Estimated by a model fitted to DFT

The Pt_Si-W_Si pair in diamond cubic Si [Fd-3m] was studied in estimated HSE06 (remark: shallow levels aren't counted), where its transition level above valence band (+2/+1) equals 0.23 eV.